Calculated results with some random noise added

With approximate DFT-HSE06, we obtain for a pair made of a Zn-on-In substitution and a C-on-O substitution in c-In2O3 an E_bind (isolated defects minus complex) for neutral pair from neutral constituents of 3.58 eV.

With approximate DFT-HSE06, we obtain for Si on Zr's site next to a vacancy of Zr in monoclinic ZrO2 (space group P21/c) (remark: the host may rearrange around Si_Zr–v_Zr(0); the host may rearrange around v_Zr(0); v_Zr can rearrange into a lower defect) an E_bind (isolated defects minus complex) for (Si_Zr–V_Zr)× formed from Si_Zr× + V_Zr× of 0.7 eV.

Calculations on a pair made of interstitial N and an Y-on-Al substitution in AlN with approximate DFT-HSE06 yield an E_bind (isolated defects minus complex) for (Y_Al–N_i)• formed from Y_Al× + N_i• of 0.4 eV.

Calculations on a pair made of a Si-on-Ge substitution and an Al-on-Ge substitution in alpha-quartz GeO2 (space group P3_121, #152) with approximate DFT-HSE06 yield an E(0/-) - E_VBM of 1.36 eV.

Calculations on a pair made of interstitial C and an As-on-Si substitution in 4H-SiC with approximate DFT-HSE06 yield an E_bind (isolated defects minus complex) for (As_Si–C_i)•• formed from As_Si• + C_i• of -0.94 eV.

With approximate DFT-HSE06, we obtain for As interstitial migration in tetragonal SrTiO3 (space group I4/mcm, #140) (triply positive) (remark: At the highest saddle the closed shell isn't the lowest electronic state) a migration energy (Em) for three-dimensional transport of 1.31 eV.

With approximate DFT-HSE06, we obtain for O on As's site next to a vacancy of Al in zinc-blende AlAs (space group F-43m) (remark: v_Al can rearrange into a lower defect) an E_bind (isolated defects minus complex) for (O_As–V_Al)× formed from O_As• + V_Al′ of 1.69 eV.

Calculations on Mn interstitial migration in rhombohedral LiTaO3 (space group R3c, #161) (doubly positive, unpaired electrons: 5) with approximate DFT-HSE06 yield a migration energy (Em) for three-dimensional transport of 2.53 eV.